Surrogate-model predictions

[ML-estimated r2SCAN+rVV10] monoclinic Ta6S (10-1)/pyrite-type PdAs2 (110): work of interfacial separation = 2.92 J/m²
[ML-estimated r2SCAN+rVV10] Pm-3n V3Sb(111) on Pm-3m MgAu(111): work of interfacial separation = 2.7 J/m²
[ML-estimated r2SCAN+rVV10] cubic ScSe (100)/rhombohedral CdCN2 (11-20) (remark: this method failed a lab check: work of separation): work of interfacial separation = 1.04 J/m²
[ML-estimated r2SCAN+rVV10] corundum-type Mg4Nb2O9 (0001)/orthorhombic SrCaSi (100): work of interfacial separation = 1.68 J/m²
[ML-estimated r2SCAN+rVV10] fcc Au (111)/Cu3Au-type PaIr3 (100): work of interfacial separation = 2.93 J/m²
[ML-estimated r2SCAN+rVV10] fcc Pd (110)/rhombohedral PdCoO2 (0001): work of interfacial separation = 3.65 J/m²
[ML-estimated r2SCAN+rVV10] fcc Cu (110)/cubic YPd3 (110): work of interfacial separation = 3.27 J/m²
[ML-estimated r2SCAN+rVV10] tetragonal Mo3B2 (110)/rhombohedral LaCuO3 (11-20): work of interfacial separation = 5.21 J/m²
[ML-estimated r2SCAN+rVV10] hexagonal TiB2 (10-12)/antiperovskite Ti3InN (110): work of interfacial separation = 4.62 J/m²
[ML-estimated r2SCAN+rVV10] L21 Co2FeAl (110)/cubic HfRu (110): work of interfacial separation = 4.51 J/m²
[ML-estimated r2SCAN+rVV10] P-6m2 ZrTe(11-20) on Pnma Nb2C(100): work of interfacial separation = 2.4 J/m²
[ML-estimated r2SCAN+rVV10] L12 VIr3 (100)/cubic TiRu (111): work of interfacial separation = 5.45 J/m²
[ML-estimated r2SCAN+rVV10] Fm-3m Cu(110) on P-3m1 CaI2(0001) (remark: this method failed a lab check: work of separation): work of interfacial separation = 0.37 J/m²
[ML-estimated r2SCAN+rVV10] tetragonal HfSiS (001)/hexagonal Mg (0001): work of interfacial separation = 0.59 J/m²
[ML-estimated r2SCAN+rVV10] half-Heusler VFeSb (100)/cubic CoAl2O4 (100): work of interfacial separation = 2.43 J/m²
[ML-estimated r2SCAN+rVV10] I-43m Ca4Al6O13(100) on P4/nmm LaOF(001): work of interfacial separation = 0.81 J/m²